Estimated by a model fitted to DFT

monoclinic HfO2, Nb on Hf's site next to interstitial Cu; ML-HSE06 (remark: shallow levels aren't counted); +3/+2 level, VBM-referenced 2.08 eV